{"formula": "NaTh2Te2Se (01-12)", "sg": "P-3m1, No. 164", "xc": "ML-r²SCAN", "work function [eV]": 2.85}
{"formula": "Hf3Si2 contact on AlN(0001)", "xc": "ML-r²SCAN", "interface energy [J/m²]": 2.16}
{"formula": "amorphous silicon scandium oxynitride (Si0.86Sc0.14O1.356N0.383)", "xc": "ML-HSE06", "remark": "a learned potential made the glass", "estimated gap with tail states [eV]": 4.54}
{"formula": "CuMoMg2O7", "sg": "C2, No. 5", "case": "temp. 300 K", "xc": "ML-r²SCAN", "isotopically pure lattice thermal conductivity [W/(m K)]": 2.53}
{"formula": "amorphous Y0.47Si0.45W0.08Ox", "xc": "ML-r2SCAN+rVV10", "remark": "a learned potential made the glass", "density [g/cm³]": 4.26}
{"formula": "single-layer PbI2/Zn(10-10) interface", "xc": "ML-r2SCAN+rVV10", "unrelaxed work of separation [J/m²]": 0.25}
{"formula": "a-HfSiO4 covered by NiW", "xc": "ML-r²SCAN", "remark": "a learned potential made the glass; this method failed a lab check", "effective work function [eV]": 4.42}
{"formula": "Ag(001)/IrSi(010) interface", "xc": "ML-r2SCAN+rVV10", "remark": "this method failed a lab check", "work of separation [J/m²]": 2.50}
{"formula": "ZrTiZnSi2", "sg": "P-6m2, No. 187", "xc": "ML-r²SCAN", "shear modulus [GPa]": 85}
{"formula": "C7H12O6", "sg": "P21, No. 4", "xc": "ML-r2SCAN+rVV10", "mean electron mass [electron masses]": 6.8}
{"formula": "MgIr2Au8", "sg": "C2/m, No. 12", "xc": "ML-r²SCAN", "estimated band gap [eV]": 0.00}
{"formula": "ordered BeSn0.5Ge0.5As2", "sg": "I-4, No. 82", "case": "Si replacing As (Si_As)", "xc": "ML-r2SCAN with HSE06 band edges", "remark": "further charges may be stable", "transition level above valence band (0/-1) [eV]": 0.08}
{"formula": "MgCuScTeSe2", "sg": "Cmcm, No. 63", "xc": "ML-r2SCAN+rVV10", "mean electron mass [electron masses]": 0.82}
{"formula": "orthorhombic TiSi(110)/orthorhombic CaCl2(010) stack, coincidence cell 3", "xc": "ML-r2SCAN+rVV10 with HSE06 band edges", "remark": "this method failed a lab check", "electron barrier [eV]": 2.66}
{"formula": "K5Ta2V3F30", "sg": "R-3m, No. 166", "xc": "ML-r²SCAN", "mean electron mass [electron masses]": 38}
{"formula": "Y4C2Cl5 (101)", "sg": "Immm, No. 71", "xc": "ML-r2SCAN+D4", "work function [eV]": 3.47}
{"formula": "Y5Sn3 contact on ZnO(0001)", "xc": "ML-r2SCAN with HSE06 band edges", "remark": "this method failed a lab check", "electron barrier [eV]": -0.50}
{"formula": "face-centered cubic Au(100)/cubic GaSb(110) stack", "xc": "ML-r2SCAN+rVV10 with HSE06 band edges", "remark": "this method failed a lab check", "electron barrier [eV]": 0.50}
{"formula": "single-layer SnS2/In(101) interface", "xc": "ML-r2SCAN+rVV10 with HSE06 band edges", "remark": "this method failed a lab check", "electron barrier [eV]": 0.16}
{"formula": "BaZn2O3", "sg": "Immm, No. 71", "case": "Y replacing Ba (Y_Ba)", "xc": "ML-HSE06", "remark": "further charges may be stable", "transition level above valence band (+1/0) [eV]": 3.16}
{"formula": "Ca4Ti3Nb2O15 (01-15)", "sg": "R-3m, No. 166", "xc": "ML-r²SCAN", "surface energy [J/m²]": 1.14}
{"formula": "NaGe2As2", "sg": "R-3m, No. 166", "xc": "ML-r2SCAN+rVV10", "estimated band gap [eV]": 0.00}
{"formula": "amorphous W0.72Sc0.28Ox", "xc": "ML-r²SCAN", "remark": "a learned potential made the glass", "static dielectric constant": 11.1}
{"formula": "Na2CaUS4", "sg": "I-4m2", "case": "(001) surface", "xc": "ML-r²SCAN", "ionization potential [eV]": 3.51}
{"formula": "GaAsP (P fraction 0.5625)/In0.1875Al0.5Ga0.3125As0.4375P0.5625 interface (substrate: GaAs(110))", "xc": "ML-HSE06 + spin-orbit coupling", "remark": "this method failed a lab check", "electron barrier from the first layer into the second [eV]": 0.04}
{"formula": "SrMg2Ni", "sg": "Cmcm, No. 63", "xc": "ML-r²SCAN", "resistivity at 300 K [μΩ cm]": 20.7}
{"formula": "Li3Ca2NbN4 (10-1)", "sg": "C2/c, No. 15", "xc": "ML-r2SCAN+rVV10", "ionization potential [eV]": 3.08}
{"formula": "amorphous Si0.67Zr0.21P0.12Ox", "xc": "ML-r2SCAN with HSE06's shift", "remark": "a learned potential made the glass; this method failed a lab check", "estimated Tauc gap [eV]": 6.04}
{"formula": "Tl2Cu2SiPbO6", "sg": "P-1, No. 2", "xc": "ML-HSE06", "electronic permittivity": 4.45}
{"formula": "cubic LaRu2(110)/CaF2-type UN2(110) stack", "xc": "ML-r2SCAN+rVV10 with HSE06 band edges", "remark": "this method failed a lab check", "electron barrier [eV]": 0.30}
{"formula": "ordered Sr0.5Ca0.5Se", "sg": "P4/nmm, No. 129", "case": "Gd replacing Ca (Gd_Ca)", "xc": "ML-HSE06", "remark": "further charges may be stable; 4f levels left out", "transition level above valence band (+1/0) [eV]": 3.00}
{"formula": "amorphous Si74Ca26 oxide", "xc": "ML-r2SCAN+rVV10", "remark": "a learned potential made the glass", "density [g/cm³]": 2.52}